Neural-network predictions for real and hypothetical materials (not first-principles results).

Sc3HfCu4 in R-3m was studied in ML-r2SCAN, where its smallest principal value of unscreened ħω_p equals 4.16 eV.
Within ML-r2SCAN+rVV10 shifted to the HSE06 gap, AgKTe5 in Cm is found to have a predicted offset of the absorption onset above the band gap of 0.379 eV.
Within ML-r2SCAN, Ti8InBi2 in C2/m is found to have a ρ0λ along the best axis of 43.4 ×10⁻¹⁶ Ω m².
Within ML-r2SCAN, Mn3Co6Ge2P in Immm is found to have a R at the reflectance dip of 42.1 %.